These calculated values have been blurred a little, so none is exact

crystal & system & functional & remark & result \\
\hline
θ-Al2O3 & Mg in place of one Al atom paired with interstitial H & approximate HSE06 & - & +1/0 thermodynamic level (from VBM) -0.13 eV \\
Hf0.5Zr0.5O2 in hafnia's polar orthorhombic form, with Hf and Zr in alternate (001) planes & nearest-neighbour pair of one Y atom in place of a host Zr atom and substitutional Y on the Zr site & approximate HSE06 & the host may rearrange around Y_Zr–Y_Zr(+1) & (+1/0) level measured from the valence band maximum 0.61 eV \\